# Output of a DFT surrogate (not calculations)

Fe3Ir5 (Cmmm, #65), neutral Fe vacancy (V(Fe)), Fe-rich conditions by ML-r²SCAN → formation energy 2.2 eV
MgZrTaFe4Pd3 (Cm, #8), neutral Mg vacancy (V(Mg)), Mg-rich conditions by ML-r²SCAN → formation energy 2.0 eV
Pr2MnFe3 (Immm, #71), neutral Fe vacancy (V(Fe)), Fe-rich conditions by ML-r2SCAN+rVV10 → formation energy 0.8 eV
HfRuIn5 (P4/mmm, #123), neutral Ru vacancy (V(Ru)), Ru-rich conditions by ML-r²SCAN → formation energy 0.7 eV